Estimated by a model fitted to DFT

According to ML-estimated r²SCAN+rVV10, Cu(001) deposited on ζ-Fe2N-structured Mo2C(101) (remark: this method has passed no lab check, and failed one on pairs that react) has a work of interfacial separation per unit area of 3.23 J/m^2.
At the ML-estimated r²SCAN+rVV10 level, Cd(0001) deposited on FeB-structured ZrSi(111) (remark: this method has passed no lab check, and failed one on pairs that react) shows a work of interfacial separation per unit area of 1.59 J/m^2.
According to ML-estimated r²SCAN+rVV10, tetragonal TmOI(001) grown on orthorhombic LaGaO3(100) has an interface separation energy of 0.34 J/m^2.
At the ML-estimated r²SCAN+rVV10 level, fcc Al(111) grown on tetragonal BaHfN2(001) (remark: this method failed a lab check: work of separation) shows an interface separation energy of 0.97 J/m^2.
According to ML-estimated r²SCAN+rVV10, hcp Os(10-10) grown on rhombohedral MoB2(01-12) has an interface separation energy of 4.42 J/m^2.
At the ML-estimated r²SCAN+rVV10 level, Be(0001) deposited on TiSi2(001) (C49 type) (remark: this method has passed no lab check, and failed one on pairs that react) shows a work of interfacial separation per unit area of 2.42 J/m^2.
According to ML-estimated r²SCAN+rVV10, trigonal BaZnO2(10-12) grown on delafossite CuCrO2(01-12) has an interface separation energy of 1.54 J/m^2.
At the ML-estimated r²SCAN+rVV10 level, delafossite PtCoO2(0001) grown on orthorhombic Ag3PS4(010) (remark: this method failed a lab check: work of separation) shows an interface separation energy of 2.64 J/m^2.
At the ML-estimated r²SCAN+rVV10 level, D022 NbGa3(112) grown on orthorhombic GeS(001) (remark: this method failed a lab check: work of separation) shows an interface separation energy of 0.91 J/m^2.
According to ML-estimated r²SCAN+rVV10, tetragonal Sn(100) grown on B2 TiTc(110) has an interface separation energy of 3.21 J/m^2.
According to ML-estimated r²SCAN+rVV10, fcc Pt(110) grown on tetragonal Th2N2Te(101) (remark: this method failed a lab check: work of separation) has an interface separation energy of 2.22 J/m^2.
According to ML-estimated r²SCAN+rVV10, B2 TbMg(110) grown on rock-salt KH(110) (remark: this method failed a lab check: work of separation) has an interface separation energy of 0.84 J/m^2.
According to ML-estimated r²SCAN+rVV10, hexagonal NbN(10-10) grown on cubic AgBr(100) (remark: this method failed a lab check: work of separation) has an interface separation energy of 0.6 J/m^2.
According to ML-estimated r²SCAN+rVV10, rock-salt TbAs(100) grown on cubic AuZn(100) has an interface separation energy of 1.55 J/m^2.
At the ML-estimated r²SCAN+rVV10 level, L12 CuAu3(110) grown on hexagonal LiPd(10-10) shows an interface separation energy of 3.01 J/m^2.
According to ML-estimated r²SCAN+rVV10, cubic AuZn(100) grown on hexagonal TaSi2(0001) has an interface separation energy of 2.67 J/m^2.
At the ML-estimated r²SCAN+rVV10 level, RuAl(110) on RuSi(110) (caesium chloride structure) (remark: this method has passed no lab check, and failed one on pairs that react) shows a work of interfacial separation per unit area of 4.42 J/m^2.
According to ML-estimated r²SCAN+rVV10, Sc(0001) deposited on Nb-terminated 211 MAX-structured Nb2AlC(0001) (remark: this method has passed no lab check, and failed one on pairs that react) has a work of interfacial separation per unit area of 4.01 J/m^2.
At the ML-estimated r²SCAN+rVV10 level, trigonal Ti3O(0001) grown on CsCl-type NdHg(111) shows an interface separation energy of 3.03 J/m^2.
At the ML-estimated r²SCAN+rVV10 level, cubic BaNbO3(100) grown on α-Pt2Si(101) shows an interface separation energy of 1.78 J/m^2.
According to ML-estimated r²SCAN+rVV10, bcc V(100) grown on tetragonal BaTiO3(210) (remark: this method failed a lab check: work of separation) has an interface separation energy of 2.57 J/m^2.
According to ML-estimated r²SCAN+rVV10, orthorhombic Na3AgO2(011) grown on tetragonal ZnGeAs2(101) has an interface separation energy of 0.77 J/m^2.
At the ML-estimated r²SCAN+rVV10 level, cubic LaMg(100) grown on tetragonal AlGaAs2(100) [zincblende (110)] (remark: this method failed a lab check: work of separation) shows an interface separation energy of 2.01 J/m^2.
According to ML-estimated r²SCAN+rVV10, cubic InAs(110) grown on cubic ScNiSb(110) has an interface separation energy of 1.97 J/m^2.
At the ML-estimated r²SCAN+rVV10 level, P4132 Mo3Al2C(110) on R3m BaTiO3(11-20) (remark: this method failed a lab check: work of separation) shows an interface separation energy of 1.84 J/m^2.
At the ML-estimated r²SCAN+rVV10 level, rock-salt HoS(100) grown on B2 TbMg(100) shows an interface separation energy of 1.98 J/m^2.
At the ML-estimated r²SCAN+rVV10 level, cubic NbO(100) grown on hexagonal CaAgP(10-10) (remark: this method failed a lab check: work of separation) shows an interface separation energy of 2.71 J/m^2.
At the ML-estimated r²SCAN+rVV10 level, tetragonal CaHCl(001) grown on cubic ZnS(100) shows an interface separation energy of 0.47 J/m^2.
According to ML-estimated r²SCAN+rVV10, Pm-3m BaMoO3(100) on P63/mmc Ti2InN(0001) has an interface separation energy of 3.77 J/m^2.
According to ML-estimated r²SCAN+rVV10, P43212 ZnP2(001) on P-3m1 Hf2N2S(01-11) has an interface separation energy of 0.64 J/m^2.
According to ML-estimated r²SCAN+rVV10, I4/m Ta4N5(001) on P4132 Mo3Al2C(100) has an interface separation energy of 3.78 J/m^2.
According to ML-estimated r²SCAN+rVV10, cubic CeO2(110) grown on tetragonal CuGaS2(110) has an interface separation energy of 1.35 J/m^2.